Approximate values from a learned model for possibly hypothetical materials:

ML-r²SCAN+rVV10 with HSE06 band edges gives the CoAl(110)/MgWO4(010) (wolframite type) interface a Schottky barrier to the conduction band of 0.7 eV.